Output of a DFT surrogate for known or invented materials (not calculations)

La₂AgRh₃W (#123)
functional: ML-r2SCAN
estimated band gap: 0.00 eV

glassy Ta₀.₅₅Si₀.₃₂Nb₀.₁₃O₂.₃₄
functional: ML-r2SCAN+rVV10
remark: a learned potential made the glass
formation energy: -2.97 eV/atom

DyBi₂O₄I(001) surface (#123)
functional: ML-r2SCAN
remark: 4f levels left out
ionization energy: 6.76 eV

AgNiIr (#95)
functional: ML-r2SCAN
phonon-limited resistivity at 300 K: 17.9 μΩ cm

Pt₄Se (#43)
functional: ML-r2SCAN
plasma frequency: 2.91 eV

Al₀.₆₈₇₅Ga₀.₃₁₂₅As/GaAs₀.₄₃₇₅P₀.₅₆₂₅ (substrate: GaAs(001))
functional: ML-HSE06+SOC
remark: this method failed a lab check
hole barrier from the first layer into the second: -0.24 eV

CuGa₅Te₈ (#111), at 300 K
functional: ML-r2SCAN+rVV10
isotopically pure lattice thermal conductivity: 5.2 W/(m K)

Sm₃AsO₇ (#63)
functional: ML-HSE06
electronic permittivity: 3.99

BaLaBi (#139)
functional: ML-r2SCAN+rVV10
shear modulus: 18.3 GPa

Sb(0001) on BaSO4(001) (baryte structure)
functional: ML-r2SCAN+rVV10
remark: this method failed a lab check
work of separation: 0.21 J/m²

TaRuSb (#216), V_Sb center
functional: ML-DD-RSH-CAM
remark: further charges may be stable
transition level above valence band (+1/0): 0.70 eV

MgZnSi2O6 (C2/c), (10-2) surface
functional: ML-RPBE
adsorption energy of COOH by RPBE: 0.47 eV